Estimates for ideal, clean interfaces

Within ML-predicted r2SCAN+rVV10, CoCr2O4 (100) deposited on BaTe3 (001) is found to have a work of separation of 1.34 J/m².